# Output of a DFT surrogate for materials that may not exist

[ML-r²SCAN+rVV10] Ag5SnSb3Te2S7 [Cmc21] (remark: without LO-TO splitting): highest-frequency Γ mode without LO–TO splitting = 330 1/cm
[ML-r2SCAN meta-GGA] Be₂RuO₄ [Pmmm] (remark: without LO-TO splitting): highest-frequency Γ mode without LO–TO splitting = 879 1/cm
[ML-r²SCAN+U] PbCu₇W₈O₃₂ [C2] (remark: without LO-TO splitting): highest-frequency Γ mode without LO–TO splitting = 925 1/cm
[ML-r2SCAN meta-GGA] Li₁₀Gd₂Nb₃OsO₁₅ [P4/mmm] (remark: without LO-TO splitting): highest-frequency Γ mode without LO–TO splitting = 766 1/cm
[ML-r²SCAN+U] DyFeO₃ orthoferrite (remark: without LO-TO splitting): highest-frequency Γ mode without LO–TO splitting = 657 1/cm
[ML-r2SCAN meta-GGA] Sr₅Nb₄O₁₅ [I-42d] (remark: without LO-TO splitting): highest-frequency Γ mode without LO–TO splitting = 859 1/cm
[ML-r²SCAN+rVV10] Rb₂AgCl₃ [Pnma] (remark: without LO-TO splitting): highest-frequency Γ mode without LO–TO splitting = 210 1/cm
[ML-r2SCAN meta-GGA] LiUO₂(LaO₃) [P2₁/c] (remark: without LO-TO splitting): highest-frequency Γ mode without LO–TO splitting = 777 1/cm
[ML-r2SCAN meta-GGA] KBa3TaV8O26 [P-1] (remark: without LO-TO splitting): highest-frequency Γ mode without LO–TO splitting = 1019 1/cm
[ML-r²SCAN+U] BaMgNi3O8 [P21/c] (remark: without LO-TO splitting): highest-frequency Γ mode without LO–TO splitting = 712 1/cm
[ML-HSEsol] MnCdHgAuS₄ [P2/m] (remark: without LO-TO splitting): highest-frequency Γ mode without LO–TO splitting = 382 1/cm
[ML-r²SCANh] ZrTaSbO₆ [P-1] (remark: without LO-TO splitting): highest-frequency Γ mode without LO–TO splitting = 873 1/cm